Estimates, from a fitted model

# ML-estimated refractive index; ML-estimated band gap energy [electron volts]; ML-estimated Young modulus [gigapascals]; ML-estimated relative permittivity; ML-estimated Debye temperature Θ_D [kelvin]
N2H8Cd1.9Cu0.1S3O12 = 1.6 4.00 38.8 6.1 321
CdH12K2O14S2 = 1.5 5.91 27.9 5.9 311
Ga2GeO5 = 1.8 5.33 176 9.0 524
Rb2Mg2(SeO4)3 = 1.6 5.07 62 6.6 330
H2Se [Pbcm] = 1.9 4.13 11.3 4.92 169
CsCuF3 = 1.6 3.39 43.5 6.6 228
Ba3ClCoO4 = 1.9 2.20 69 12.8 252
AgC2N2Rb = 1.5 4.36 16.6 4.68 147
K9ZrTl4Sb3Se16 = 2.6 1.62 24.4 16.3 148
Dy6WO12 = 2.1 3.57 191 19.4 400
Cs4Ca4Te7O26 = 1.8 3.14 121 11.9 359
Cr3Na2O12Zn2 = 2.0 2.17 62 7.9 366
Ag9Al3As8O29 = 1.8 2.98 66 9.2 308
HfSTe = 3.3 0.69 54 27.6 193
Co2Ge3O12Sr3 = 1.9 2.63 136 9.3 461
CaSr(SiO3)2 = 1.7 7.29 133 8.5 538